ML estimates for real and hypothetical materials (not first-principles results).

With ML-r2SCAN, we obtain for NdP₂Pd₂ in C2/m an elastic constant (C44) of 66.3 GPa.

Calculations on CrLaO2F6 in P-1 with ML-r²SCAN+U+rVV10 yield an elastic constant (C13) of 26 GPa.

With ML-r2SCAN, we obtain for BNi₄O₁₁P₂Rb in P2₁/m a hole density of states mass of 10.2 m_e.

Calculations on CuPaSe₂ in P2₁/c (at 300 K) with ML-r²SCAN+rVV10 yield a four phonon percent of heat carrying phonons scattering of 10.7.

With ML-r2SCAN, we obtain for AuCaSi₃Y in Fmmm a cohesive energy with spin-orbit coupling of 4.72 eV/atom.

With ML-r²SCAN with HSE06 band edges, we obtain for an Oᵢ center in ClErO₄S in C2/m (in the growth that favours it most) (remark: further charges may be stable) a formation energy with Fermi level at valence band top (charge 0) of 3.54 eV.

With ML-r2SCAN, we obtain for Fe₂PdSn in Fm3̄m a states at Fermi level of 0.590 per eV per atom.

Calculations on Br₄MgRb₂ in Pnma with ML-r²SCAN with spin–orbit coupling yield a conduction spin splitting of 0.0 meV.